Machine-learning estimates, not calculations

ML-HSE06 predicts that a nearest-neighbor pair of Ti in place of one Hf atom and a Ta_Hf substitution in monoclinic HfO2 has a binding energy (positive if they attract) (Ta_Hf(+1) + Ti_Hf(0) → Ta_Hf–Ti_Hf(+1)) of 0.08 eV.

surrogate HSE06 predicts that Ca_C + V_C complex in charge state +2 in SiC [F-43m] (3C) has a migration barrier of 5.04 eV.